Formula; Space group; System; Functional; Remark; Result
amorphous Ge33As15Te20S32; -; -; an ML model of a learned potential; -; ρ 4.11 g/cm3
Ca2BiV3O11 (001) surface; P-1; -; ML-r2SCAN+U; -; VBM depth below vacuum 6.94 eV
Al2GeSe; I-42d; substitutional boron impurity at the germanium site; ML-r2SCAN with HSE06 band edges; further charges may be stable; transition level ε(0/1-) measured from the VBM 0.10 eV
C2/c LaNbO4(110) on Pnma SrTa2O6(101); -; -; ML-r2SCAN+rVV10 with HSE06 band edges; -; barrier height for holes going from LaNbO4 to SrTa2O6 0.04 eV
largely disordered InIr in contact with a-HfO2, with 2 interfacial O atoms per nm²; -; -; ML-r²SCAN; a learned potential made the glass; W_sep (unrelaxed) 2.33 J/m²
YGeTe3; P-31m; germanium antisite on the yttrium site, at the defect's most favorable μ limit; ML-r2SCAN with HSE06 band edges; further charges may be stable; midgap formation energy 0.90 eV
amorphous Si0.89B0.06Ca0.05O1.646N0.183; -; -; ML-r²SCAN; a learned potential made the glass; ε(0) 4.62
Y on BAs(001); -; -; ML-r²SCAN; -; interfacial energy γ -2.08 J/m²
amorphous Ga8Te32Se60; -; -; ML-r²SCAN; a learned potential made the glass; ε(0) 20.1
AgGa4Al7; P-3m1; -; ML-r²SCAN; -; predicted bandgap 0.00 eV
ScAs on c-BN(001); -; -; ML-r2SCAN with HSE06 band edges; this method failed a lab check; φ_Bn 3.55 eV
MnGa3Co6Ni12; P21/m; -; ML-r²SCAN; -; E_f -0.14 eV atom⁻¹